Machine-learning estimates, not calculations

Formula, Method, Remark, Ideal work of separation (W_sep) [J/m2]
ScNi2(100) (Fd-3m) on P2O5(100) (Pnma), ML-r²SCAN+rVV10, this method failed a lab check: work of separation, 0.93